Predictions of a model fitted to DFT for materials that may not exist (not simulated directly).

trigonal Sc6Fe2Tl [P31m, trigonal]; ML-r²SCAN; ΔE_f: -0.08 eV per atom
La3Zr4Zn2Ge5 [I41md]; ML-r²SCAN; ΔE_f: -0.79 eV per atom
triclinic Cs2TaPoSe2 [P-1, triclinic]; ML-r2SCAN+rVV10; ΔE_f: -1.06 eV per atom
orthorhombic Na2Cd2Si2O7 [Ama2, orthorhombic]; ML-r2SCAN+rVV10; ΔE_f: -2.33 eV per atom